Surrogate-model predictions

estimated HSE06 gives a C_B substitution paired with interstitial Fe in cubic BN an energy gain upon C_B(0) + Fe_i(0) → C_B–Fe_i(0) of 2.14 eV.
ML-estimated HSE06 predicts that the complex formed by interstitial vanadium and a substitutional N dopant in c-silicon has a binding energy Eb (N(Si)^0 + vanadium(i)^+ ⇌ (N(Si)-vanadium(i))^+, > 0 is attractive) of 1.89 eV.
estimated HSE06 gives substitutional Au on the C site next to Al occupying one Si site in 3C-SiC a complex binding energy for total charge -2 of 0.07 eV.
ML-estimated HSE06 gives the F_S-Ti_W complex in 2H-WS2 (P63/mmc) a binding energy (positive if they attract) (Fermi level at mid-gap) of 1.72 eV.
estimated HSE06 predicts that the 1NN complex of Cr at an interstitial site with substitutional N on the O site in rutile GeO2 has a stabilization energy of the pair in N_O(0) + Cr_i(+3) → N_O–Cr_i(+3) of 0.64 eV.
ML-HSE06 predicts that interstitial Cu next to interstitial H in monoclinic HfO2 has a binding energy of the neutral pair of 3.17 eV.
ML-estimated HSE06 predicts that an In_Sn substitution paired with manganese in place of one tin atom in litharge-type SnO has a binding energy in the neutral charge state of 0.51 eV.
ML-HSE06 gives the K_i-Li_i complex in wurtzite GaN (P63mc) a pair binding energy at total charge +2 of -0.28 eV.
ML-HSE06 predicts that Sn occupying one Mo site paired with one Cu atom in place of a host Mo atom at nearest-neighbour distance in molybdenite (MoS2) (P63/mmc) has a binding energy for Cu_Mo(0) + Sn_Mo(0) → Cu_Mo–Sn_Mo(0) of 0.34 eV.
ML-predicted HSE06 gives the V_P defect in the first coordination shell of the N-on-P substitution in zinc-blende InP (F-43m) a fixed-charge binding energy (q = +1) of 0.14 eV.
estimated HSE06 gives a vacancy on the zirconium site beside a Ba_Zr substitution in Hf0.5Zr0.5O2 in hafnia's polar orthorhombic form, with Hf and Zr in alternate (001) planes a pair binding energy at total charge -1 of 2.13 eV.
ML-HSE06 gives titanium substituting for silicon paired with yttrium at a silicon site in β-Si3N4 a pair binding energy (Ti_Si(0) + Y_Si(+1) → Ti_Si–Y_Si(+1)) of 0.43 eV.
surrogate HSE06 gives interstitial F beside Zn on the Sn site in rutile SnO2 (P42/mnm) a complex binding energy, Zn_Sn(+1) + F_i(+1) → Zn_Sn–F_i(+2) of 0.53 eV.
ML-estimated HSE06 predicts that a nearest-neighbor pair of substitutional iodine on the oxygen sublattice and aluminum on the zinc site in wurtzite ZnO has an energy lowering upon pairing, Al_Zn(+1) + I_O(+1) → Al_Zn–I_O(+2) of -0.71 eV.
estimated HSE06 predicts that the Ta_Ga substitutional defect directly beside K at an interstitial site in zinc-blende GaAs (F-43m) has a pair binding energy for a Fermi level at the conduction band's bottom of 0.24 eV.
ML-HSE06 predicts that Hf at a site normally held by Ti with Zn at a site normally held by Ti as its nearest neighbour in rutile TiO2 has a binding energy associated with Hf_Ti(0) + Zn_Ti(+1) → Hf_Ti–Zn_Ti(+1) of 0.08 eV.
surrogate HSE06 gives one Si atom in place of a host Al atom with Cu at an interstitial site as its nearest neighbour in zinc-blende AlAs (F-43m) a pair binding energy (Si_Al(+1) + Cu_i(+1) → Si_Al–Cu_i(+2)) of -0.3 eV.
ML-HSE06 gives a nearest-neighbor pair of a C interstitial and Al at a Ga site in beta-Ga2O3 (C2/m) a neutral complex dissociation energy of 0.08 eV.
ML-estimated HSE06 gives an extra Na atom between lattice sites adjacent to the Mg-on-B substitution in cubic BAs (F-43m) a binding energy when E_F lies at mid-gap of 0.81 eV.
estimated HSE06 predicts that a complex of an extra, interstitial Cu atom and a Li atom at an interstitial site in germanium has a complex binding energy with E_F at the conduction band's bottom of 0.08 eV.
ML-estimated HSE06 gives the nearest-neighbour configuration of W on the Al sublattice and a vacancy left by a missing Al atom in wurtzite AlN a binding energy of the complex formed via W_Al(+1) + v_Al(-2) → W_Al–v_Al(-1) of 2.99 eV.
estimated HSE06 gives C on Al's site next to O on Al's site in α-Al2O3 a neutral binding energy of 3.4 eV.
ML-HSE06 gives the Ag_La-Zn_La complex in hexagonal La2O3 an association energy for Ag_La(0) + Zn_La(+1) → Ag_La–Zn_La(+1) of 0.89 eV.
ML-predicted HSE06 gives a complex of substitutional Ga on the O sublattice and Ga in place of one Sc atom in bixbyite Sc2O3 an association energy for Ga_O(0) + Ga_Sc(0) → Ga_O–Ga_Sc(0) of 1.29 eV.